Estimated by a model fitted to DFT

Calculations on a K(111)/cubic ZrO$_2$(111) stack with ML-predicted r2SCAN+rVV10 (remark: this method failed a lab check: work of separation) yield a work of separation (WoS) of 0.61 J/m2.
With ML-predicted r2SCAN+rVV10, we obtain for a ScB$_2$(0001)/NiMnSb(111) stack a work of separation (WoS) of 4.35 J/m2.